Compound	Symmetry	System	Functional	Remark	Formation energy E_f of the defect with charge -1 for a Fermi level at the top of the valence band [eV]
monoclinic K2EuSiSe5	P21/c	point defect K_Eu, at the chemical potential limit most favorable to the defect	ML-r2SCAN with HSE06 band edges	further charges may be stable	1.6